Compound, Symmetry, Case, Theory, Solution energy referenced to the solute's elemental chemical potential [eV]
hexagonal Al, "P6_3/mmc, No. 194", isolated Cr solute atom, ML-DFT-r2SCAN, -0.23